# Learned estimates of DFT results for real and hypothetical materials

Calculations on BaSrS2O8 (P4/mnc) with ML-DFT-r2SCAN yield an electron effective mass m* of 0.57 m_0.
With ML-r2SCAN+rVV10, we obtain for amorphous Hf0.54La0.26Ta0.2Ox (remark: a learned potential made the glass) a mass per unit volume of 8.30 g/cc.
With ML-DFT-r2SCAN, we obtain for Sr3Ho6Zn3Cu23Si8 (P1) a bulk modulus B_0 of 101 GPa.
With ML-DFT-HSE06, we obtain for SrGa2O4 (Pmmn) an estimated bandgap of 4.86 eV.
Calculations on amorphous As–Se–S (13 at.% As, 38 at.% Se and 49 at.% S) with an ML model of a learned potential yield a density (d) of 3.11 g/cc.
With ML-r2SCAN+rVV10 with HSE06 band edges, we obtain for monolayer α-In2Se3 (octahedral In down) on W(100) (remark: this method failed a lab check) an electron Schottky barrier of 0.07 eV.
With ML-r2SCAN+rVV10, we obtain for Ta(110)/MoSi2N4 monolayer an unrelaxed W_sep of 0.35 J/m².
Calculations on the (0001) facet of HfGeO3 (R-3) with ML-r2SCAN+rVV10 yield an ionization potential (IP) of 5.85 eV.
Calculations on the (1 1 1) facet of IrCu3 (P2/c) with ML-DFT-r2SCAN yield a surface energy per unit area of 1.79 J/m².
With ML-DFT-r2SCAN, we obtain for the (11-20) facet of Zn3InPTe3 (R3m) an ionization potential (IP) of 5.37 eV.
Calculations on cubic ZrO2(111) with a cubic SrTiO3(100) overlayer, fit 3 with ML-r2SCAN+rVV10 with HSE06 band edges yield a valence band offset of SrTiO3 with respect to ZrO2 of 0.44 eV.
With ML-r2SCAN+rVV10, we obtain for Ta3Tl7Zn6Cu6Se20 (I222) a formation energy from the elements of -0.57 eV/atom.
Calculations on La3Y3Bi4As2 (I4/mmm) with ML-DFT-HSE06 yield an estimated bandgap of 0.00 eV.
With ML-DFT-r2SCAN, we obtain for Na9O3(PO4) (C2/m) a low-frequency dielectric constant of 7.1.
Calculations on the (1 1 2) facet of Ra2Cl5 (Ibam) with ML-DFT-r2SCAN yield an ionization potential (IP) of 6.86 eV.
With ML-r2SCAN, quasi-harmonic to first order, we obtain for LaZn2Ni9 (R-3m) an α_V/3 at 300 K (r2SCAN) of 12.2 ppm/°C.